These calculated values have been blurred a little, so none is exact.

With the approximate r²SCAN functional, the metastable trap level Et − Ev (+/0) for germanium at the aluminum position adjacent to yttrium at the aluminum position in α-alumina (No. 167) works out to about 5.2 eV.
For reference, the approximate HSE metastable trap level Et − Ev (2-/3-) for Ta on Hf's site next to a vacancy of Zr in HfZrO4 (Pc, an ordered alloy) (remark: Ta_Hf–v_Zr can rearrange into a lower defect) is about 2.16 eV.
According to approximate r²SCAN, the metastable trap level Et − Ev (+/0) for arsenic at the silicon position adjacent to hafnium at the silicon position in alpha-quartz silica (No. 154) equals about 3.5 eV.
Evaluating the metastable trap level Et − Ev (+/0) for zirconium at the yttrium position adjacent to interstitial oxygen in C-type yttrium oxide with approximate HSE gives 2.42 eV.
For the metastable trap level Et − Ev (-/2-) for nitrogen at the oxygen position adjacent to fluorine at an interstitial site in monoclinic zirconia (remark: N_O–F_i can rearrange into a lower defect), the approximate r²SCAN value is 1.38 eV.
Note on C on Si's site next to Hf on Si's site in α-quartz SiO2 (P3221) (remark: C_Si–Hf_Si can rearrange into a lower defect): metastable acceptor ionization energy (0/-) with approximate HSE is 6.98 eV.
Result for fluorine at the oxygen position adjacent to fluorine at the oxygen position in HZO (No. 7, ordered alloy), approximate r²SCAN level, metastable trap level Et − Ev (+/0): about 3.6 eV.
The metastable acceptor ionization energy (0/-) obtained with approximate HSE for F on O's site next to Hf on Si's site in α-quartz SiO2 (P3221) is 4.13 eV.
